Machine-learning estimates, not calculations

{"compound": "2H-WSe2", "space_group": "P63/mmc", "system": "N on Se's site next to Sc on W's site", "method": "estimated hybrid DFT (HSE06)", "binding energy (positive if they attract) (Fermi level at the conduction band's bottom) [eV]": -0.61}
{"compound": "zinc-blende Si0.5Ge0.5", "system": "In–Sb defect pair (In_Ge–Sb_Si), ordered alloy", "method": "ML-estimated hybrid DFT (HSE06)", "binding energy (positive if they attract) (In_Ge(-1) + Sb_Si(+1) → In_Ge–Sb_Si(0)) [eV]": 0.5}
{"compound": "diamond cubic Si", "system": "Ni–O defect pair (Ni_i–O_i)", "method": "surrogate hybrid DFT (HSE06)", "binding energy (positive if they attract) (Fermi level at the valence band's top) [eV]": 0.36}
{"compound": "zinc-blende BAs", "system": "Ga on B's site next to Zn on B's site", "method": "ML-hybrid DFT (HSE06)", "binding energy (positive if they attract) (Ga_B(0) + Zn_B(+1) → Ga_B–Zn_B(+1)) [eV]": 0.02}